Estimated by a model fitted to DFT

BaNbO3(100) [Pm-3m]/BeO2H2(001) [P2_12_12_1] stack by ML-estimated r2SCAN+rVV10 (remark: this method failed a lab check: work of separation) => work of separation 0.91 J/m²
Ta(100) [Im-3m]/BaNb4O6(001) [P4/mmm] stack by ML-estimated r2SCAN+rVV10 => work of separation 2.45 J/m²
ZrMo2(111) [Fd-3m]/PbTe(100) [Fm-3m] stack by ML-estimated r2SCAN+rVV10 (remark: this method failed a lab check: work of separation) => work of separation 2.6 J/m²
ZrO2(101) [P4_2/nmc]/LiC(011) [Immm] stack by ML-estimated r2SCAN+rVV10 => work of separation 0.67 J/m²